Machine-learned estimates follow: all values approximate what the named method would give, and none is a calculation or measurement. Some random noise has been added.

For a complex of a sodium interstitial and substitutional vanadium on the cadmium site in zinc-blende cadmium telluride, the ML-HSE binding energy (positive if they attract) (between neutral defects) is 0.3 eV.
When a complex of a substitutional scandium impurity at the zinc site and a substitutional barium impurity at the zinc site in zinc blende ZnSe (F4̄3m, no. 216) is treated with ML-HSE, the binding energy (> 0 is attractive) for neutral pair from neutral constituents is about 0.5 eV.
Question: For a defect pair of the Al interstitial and an In dopant on a W site in 2H-Se2W (P63/mmc), what is the binding energy of the complex for neutral pair from neutral constituents (energy cost of separating the pair) in ML-HSE? Answer: 1.7 eV.
For a defect pair of Se substituting for Te and a Li interstitial in zinc telluride (ZnTe) (F-43m), the binding energy (neutral defects, > 0 is attractive) expected from ML-HSE is 0.2 eV.
The value we adopt for the ML-HSE E<sub>b</sub> for neutral defects (> 0 is attractive) of Cl on O's site next to interstitial Ti in rutile GeO2 (P42/mnm) is -0.54 eV.
Within ML-HSE, the pair binding energy (isolated defects minus complex) for neutral defects for the aluminum–silicon complex (Al_In–Si_Ga) in CuAu-type In0.5Ga0.5As (ordered alloy) comes to 0.01 eV.
For the association energy (positive = bound) for neutral pair from neutral constituents for the Nb–W complex (Nb_Hf–W_i) in monoclinic hafnium(IV) oxide (#14), the ML-HSE value is about 1.2 eV.
Entry for the V$_\text{N}$–Ba$_\text{Ga}$ center in GaN: ML-HSE binding energy E$_b$ for neutral pair from neutral constituents (energy cost of separating the pair) = about 4.6 eV.
Our ML-HSE estimate of the binding energy (positive if they attract) (between neutral defects) for W on Si's site next to interstitial Li in 3C-SiC (F-43m) is 1.91 eV.
Using ML-HSE, we find that the pair binding energy (energy released on pairing) for neutral pair from neutral constituents for a Cu–Zr defect pair (CuAl–ZrAl) in zinc-blende AlAs is 2.1 eV.
Result for Cu on B's site next to interstitial vanadium in BN (F-43m), ML-HSE level, complex binding energy (> 0 is attractive) for neutral pair from neutral constituents: 5.4 eV.
Within the ML-HSE approximation, the binding energy of the complex (energy released on pairing) for neutral pair from neutral constituents for the carbon-hydrogen pair (C$_\text{i}$–H$_\text{i}$) in zincblende silicon carbide takes the value about 2.2 eV.
For a system consisting of the (H_O–Si_O) defect complex in tetragonal strontium titanate (I4/mcm, no. 140), the ML-HSE E_bind for neutral pair from neutral constituents (positive = bound) is -0.3 eV.
Applied to the complex formed by Na substituting for Ce and interstitial Ag in ceria (CeO2) (#225), ML-HSE gives the binding energy of the complex (positive if bound) for neutral pair from neutral constituents as 3.55 eV.
The binding energy E_b for neutral defects (positive if bound) that ML-HSE assigns to the vacancy–Mo complex (v_In–Mo_In) in indium phosphide is 1.0 eV.
Note on the F–C complex (F<sub>O</sub>–C<sub>i</sub>) in α-quartz germanium dioxide (P3<sub>1</sub>21, trigonal): binding energy of the complex (neutral pair from neutral constituents, positive = bound) with ML-HSE is 2.3 eV.
For reference, the ML-HSE binding energy (positive if they attract) (between neutral defects) for the arsenic–carbon complex (As_Te–C_Te) in CdTe (cadmium telluride) is about -0.2 eV.
Note that the ML-HSE binding energy (positive if they attract) (between neutral defects) for the P_O–Ca_Si pair in Si2N2O (Cmc21) is 2.11 eV.
